Predictions of a model fitted to DFT for materials that may not exist.

* Y<sub>2</sub>Sr<sub>2</sub>O<sub>5</sub> [Pnma, No. 62], absolute temperature 300 K: ML-DFT (r2SCAN) isotopically pure lattice thermal conductivity 4.1 W/m-K
* Na2HgSnS2Se2 [Fmm2]: ML-r2SCAN+rVV10 hole eff. mass 0.94 m0